# Learned estimates of DFT results for real and hypothetical materials

## a-SbO₁.₈₂N₀.₄₅/monolayer molybdenum disulfide
ML-r2SCAN with hybrid band edges results
remark: a learned potential made the glass; this method failed a lab check
conduction band offset (Sb₁O₁.₈₂N₀.₄₅ minus MoS₂): 1.14 eV